Estimated by a model fitted to DFT

* sinoite (Si2N2O), Se on the O sublattice with S substituting for O as its nearest neighbour: ML-HSE06 (remark: shallow levels aren't counted) thermodynamic +1/0 level above the valence band 1.22 eV
* low quartz (SiO2), Ga on the Si site next to substitutional Sn on the Si sublattice: ML-estimated HSE06 (remark: shallow levels aren't counted) transition level for -1/-2 relative to the VBM 7.29 eV
* zinc-blende SiGe, Ge monovacancy and an interstitial N atom on neighbouring sites, an ordered alloy: ML-estimated HSE06 (remark: shallow levels aren't counted) 0/-1 level, VBM-referenced 0.45 eV
* anatase TiO2, Hf on Ti's site next to Y on Ti's site: surrogate HSE06 (remark: shallow levels aren't counted) 0/-1 level relative to the VBM 0.96 eV
* polar orthorhombic HfO2, Y on Hf's site next to interstitial O: surrogate HSE06 (remark: shallow levels aren't counted) -1/-3 level relative to the VBM 2.45 eV
* θ-Al2O3, nearest-neighbour pair of the K_i defect and interstitial Mn: estimated HSE06 (remark: shallow levels aren't counted) +4/+3 charge-state transition energy above the VBM 0.82 eV
* baddeleyite (ZrO2), Hf_Zr-Zr_i pair: ML-predicted HSE06 (remark: shallow levels aren't counted) thermodynamic 0/-1 level above the valence band 4.92 eV
* β-Ga2O3, substitutional Na on the Ga site as a nearest neighbour of substitutional Ti on the Ga site: ML-HSE06 (remark: shallow levels aren't counted) E(0/-1) − E_VBM 1 eV
* wurtzite ZnO, carbon substituting for zinc paired with substitutional magnesium on the zinc sublattice: ML-HSE06 (remark: shallow levels aren't counted) +2/0 thermodynamic level (from VBM) 2.24 eV
* wurtzite AlN, Al_N-Ca_Al complex: ML-predicted HSE06 (remark: shallow levels aren't counted) position of the -2/-3 level above the VBM 5.32 eV
* litharge-type SnO, C on O's site next to Y on Sn's site: ML-HSE06 (remark: shallow levels aren't counted) thermodynamic +2/+1 level above the valence band 0.06 eV
* HfSiO4 in I41/amd, 1NN complex of substitutional Sr on the Hf site with substitutional Sr on the Hf site: estimated HSE06 (remark: shallow levels aren't counted) -3/-4 thermodynamic level (from VBM) 2.01 eV
* cubic diamond (C), complex of the As-on-C substitution and one Ga atom in place of a host C atom at nearest-neighbour separation: ML-predicted HSE06 (remark: shallow levels aren't counted) +1/0 level relative to the VBM 0.93 eV
* BN in F-43m, nearest-neighbour configuration of the B interstitial and one K atom in an interstitial position: ML-predicted HSE06 (remark: shallow levels aren't counted) +1/0 thermodynamic level (from VBM) 3.63 eV
* rock-salt MgO, Te_O-V_Mg pair: ML-HSE06 (remark: shallow levels aren't counted) +2/0 thermodynamic level (from VBM) 1.66 eV
* Hf0.5Zr0.5O2 in hafnia's polar orthorhombic form, with Hf and Zr in alternate (001) planes, N atom at an interstitial site beside Ti at a Hf site: ML-predicted HSE06 (remark: shallow levels aren't counted) +1/-1 level, VBM-referenced 2.65 eV